Crystal; Symmetry; Method; Single-crystal elastic constant C33 [GPa]
orthorhombic GaOF; Pnma; ML-r2SCAN; 151
orthorhombic Sr₂IrAuAl₄; Amm2; ML-r2SCAN; 79
MnCo7As9O32; P4mm; ML-r2SCAN+U; 251
rhombohedral SrCa₂Al₉; R-3m; ML-r2SCAN; 114